Q: What does ML-r²SCAN with HSE06 band edges give for interstitial Te in La9Ga3Ge2Te18Se2 (P-1) (in the growth that favours it most) (remark: further charges may be stable)?
A: The formation energy (E_F = E_g/2) is 1.27 eV.

Task: estimate the ML-r²SCAN+rVV10 result for a (10-1) slab of monoclinic Th2Ge2Sb3P2 (P2_1/m, no. 11).
Answer: E_surf 0.90 J/m²

Q: What does ML-r2SCAN give for amorphous SiO2/HfO2 with a mixed-oxide dipole layer (50% Nb, 50% V) (remark: a learned potential made the glass; this method failed a lab check; the HfO2 is largely crystalline)?
A: The threshold voltage shift is -0.267 V.

Task: estimate the ML-r2SCAN result for a (11-20) slab of trigonal TiZnN2 (P3m1, no. 156).
Answer: E_surf 1.51 J/m²

Task: estimate the ML-r²SCAN+rVV10 result for the (26-1) surface of IrFeAu3N5 (C2/m).
Answer: E_surf 1.12 J/m²

Q: What does ML-r²SCAN with HSE06 band edges give for a La(Hg) center in tetragonal HgNa2O2 (I4/mmm, no. 139) (in the growth that favours it most) (remark: further charges may be stable)?
A: The formation energy (E_F = E_g/2) is 2.65 eV.

Q: What does an ML model of the study of a defect (r²SCAN, against HSE06's band edges) give for interstitial Pd in MgSiAsP (I212121) (remark: further charges may be stable)?
A: The energy of formation of the defect with the Fermi energy at the gap centre, in the growth limit that favours it is 1.59 eV.

Task: estimate the ML-r²SCAN+rVV10 result for a-As10Te46Se44 (remark: a learned potential made the glass).
Answer: mass per unit volume 5.09 g/cm^3

Task: estimate the ML-HSE06 result for rhombohedral In3PdK3O8 (R-3m, no. 166) (remark: without LO-TO splitting).
Answer: top zone-centre optical mode 564 cm-1

Q: What does ML-r2SCAN give for trigonal Cd2CaCl6 (P-31m, no. 162)?
A: The G is 11.0 GPa.

Task: estimate the ML-r²SCAN+rVV10 result for rhombohedral In5Zn10Sb3Te10As2 (R-3m, no. 166).
Answer: electron band mass 0.137 m0

Q: What does ML-r²SCAN+U+rVV10 give for a (201) slab of orthorhombic NiCuO2 (Cmme, no. 67)?
A: The VBM depth below vacuum is 5.16 eV.

Q: What does ML-HSE06+SOC give for In0.375Al0.625P0.9375Sb0.0625/In0.625Ga0.375P on In0.625Al0.375As(001) (remark: this method failed a lab check)?
A: The VBO (In0.375Al0.625P0.9375Sb0.0625 − In0.625Ga0.375P) is -0.06 eV.

Q: What does ML-r²SCAN+rVV10 with HSE06 band edges give for Pd(111) on rock salt-type ScN(001)?
A: The electron barrier height is 0.20 eV.

Q: What does ML-r²SCAN+rVV10 give for Pt(111) on fluorite-type SrF2(111) (remark: this method failed a lab check)?
A: The interface separation energy is 0.53 J/m².

Q: What does ML-r²SCAN+rVV10 with HSE06 band edges give for La2Si2O7(001) [P2_1/c] with a NbAs(001) [I4_1md] overlayer (remark: this method failed a lab check)?
A: The electron barrier height is 2.58 eV.

Task: estimate the ML-r²SCAN+rVV10 with HSE06 band edges result for a S(Cl) center in orthorhombic Be2Te7Cl6 (Pnnm, no. 58) (remark: further charges may be stable).
Answer: E(0/+1) - E_VBM 0.36 eV

Q: What does ML-r2SCAN give for VPd2 on AlGaSb2(001)?
A: The interface energy E_int is -0.16 J/m².

Q: What does ML-r²SCAN with hybrid band edges give for InGaAs2 covered by a-Zr0.8Ca0.2O1.8 (remark: a learned potential made the glass; this method failed a lab check)?
A: The conduction-edge offset (barrier for electrons) is 2.56 eV.

Q: What does ML-r²SCAN+rVV10 give for amorphous La61Ti29Si10 oxide (remark: a learned potential made the glass)?
A: The E is 87 GPa.

Q: What does ML-r²SCAN+rVV10 give for Ca(111) on rutile-type RuO2(100) (remark: this method failed a lab check)?
A: The interface separation energy is 4.31 J/m².

Q: What does ML-r²SCAN with HSE06's shift give for a-Hf40As27Sb5Te28 (remark: a learned potential made the glass; this method failed a lab check)?
A: The estimated Tauc gap is 1.76 eV.

Task: estimate the ML-r²SCAN+rVV10 result for orthorhombic UCu3K2Se6 (Fmmm, no. 69).
Answer: G 13.3 GPa

Task: estimate the ML-r2SCAN result for monoclinic HfYYbLaSe6 (C2/c, no. 15) (at 300 K).
Answer: lattice thermal conductivity without isotope scattering 1.68 W/mK